Compound  Symmetry  Theory  Result
Rb2Li2SnS4  C2/m  ML-r2SCAN meta-GGA  effective mass of a hole (m*_h) 1.3 m₀
Zr2C  I4/mcm  ML-r²SCAN, from the Fermi surface  mean free-carrier plasma frequency ω_pl 3.6 eV
K2LaPuSe4  P2/m  ML-r²SCAN+rVV10  G-modulus 22 GPa
BaRbPb2Tl2  Imm2  ML-r²SCAN+rVV10  predicted band gap 0.0 eV